ML estimates

We ran ML-r2SCAN+U and HSE06 on LaMoTe₄ (space group P4/nbm, #125) and found that its electronic polarisability is 35.2 Å³ per formula unit.